Formula & Space group & Functional & Width of the widest forbidden frequency range between phonon bands [cm⁻¹] \\
\hline
GeSiSe$_4$ & I-4 & ML-r2SCAN & 109 \\
Ca$_3$TaO$_6$ (calcium tantalum oxide) & R-3 & ML-r2SCAN & 86 \\
Hg$_3$AsS$_4$Br & P6$_3$mc & ML-r2SCAN & 68 \\
LaTi$_3$Ta$_3$N$_{10}$ (lanthanum titanium tantalum nitride) & Amm2 & ML-r2SCAN & 0 \\
Pm3CuH4 & Cmcm & ML-r2SCAN & 417 \\
ScPS$_4$ & P-1 & ML-r2SCAN+rVV10 & 93 \\
AgBiSnSe$_4$ (silver bismuth tin selenide) & Imma & ML-r2SCAN+rVV10 & 0 \\
Na$_6$TaH$_8$ (sodium tantalum hydride) & Fm-3m & ML-r2SCAN & 418 \\
BaBi$_2$O$_6$ (barium bismuth oxide) & P-31m & ML-r2SCAN & 78 \\
Ba$_2$Ag$_2$HfSe$_5$ (barium silver hafnium selenide) & P4/ncc & ML-r2SCAN+rVV10 & 11 \\
SrVOF$_5$ & P1 & ML-r2SCAN & 319 \\
KSeF5 & Pnma & ML-r2SCAN & 77 \\